ML estimates for real and hypothetical materials (not first-principles results):

ML-r2SCAN gives melt-quenched amorphous Cr<sub>0.51</sub>B<sub>0.43</sub>W<sub>0.06</sub> (remark: a learned potential made the glass) a gravimetric density of 7.61 g/cm3.